Output of a DFT surrogate for materials that may not exist.

| crystal | symmetry | system | method | ionization potential [eV] |
|---|---|---|---|---|
| In₂Se₅ | C2/c | (110)-oriented surface, from the bulk band edges | ML-HSE | 5.86 |
| SrZr₂Ni₂W₂N₁₀ | Fmm2 | (010)-oriented surface, from the bulk band edges | ML-HSE | 4.48 |
| AsInSe₃ | Cmc2₁ | (010)-oriented surface, from the bulk band edges | ML-HSE | 5.75 |
| Ge₁₂TeSe₃S₈ | C2/m | (001)-oriented surface, from the bulk band edges | ML-r²SCAN+rVV10 | 4.58 |